Estimates, from a fitted model

# ML-estimated static dielectric constant
Ni(SbS3)2: 29.0
Tm3Ga5O12 (Ia-3d): 12.2
Ba3Sr2Nb4O15: 57
Na0.97Li0.03I: 7.4
Cs4I2O: 7.7
CsNaHfO3: 12.2
Sb4Ge3S12: 26.5
Rb0.9Cs0.1I: 4.99
Pb0.999Sr0.001CO3: 21.1
Gd4Sc3As2BiO17: 18.5
BrCl: 4.03
Lu0.99Ca0.01MnO3: 17.2
TlCrTe2: 23.8
DySiTaO6: 18.5
Al0.8B0.2N: 9.7
BaMn2Si3P2O14: 7.8
Cu2NiF6: 5.2
Pr2Ba8In2B6O23: 13.1
CaNa2P4S12: 8.7
Sr2Gd6MgTeS15: 17.4
Li4ZnPt2O7: 11.7
Ba0.5Be1.5TbNbCe0.018O6.036: 24.3
CoPdPt2O6: 11.3
Sm5AlTe9: 19.1